Formula	Space group	Theory	Predicted least direct gap [eV]
GaSnTaO6	P42nm	ML-r2SCAN+rVV10	2.93
C₁₄H₁₀N₄O₄	P-1	ML-hybrid DFT (HSE06)	3.19
AlGeTe	R-3m	ML-GW (G₀W₀@r2SCAN)	1.62
calcium nickel oxide CaNiO₂	Pmmn	ML-hybrid DFT (HSE06)	4.28
Be₁₆BrF₃₁	P1	ML-r2SCAN+D4	5.52
lanthanum niobium oxide La₂NbO₄	I4/m	ML-DFT (r2SCAN)	0.76
RaSi₂S₅	I-42d	ML-GW (G₀W₀@r2SCAN)	5.03
Al18Si3Hg9Te16P12Se8	P-1	ML-hybrid DFT (HSE06)	1.81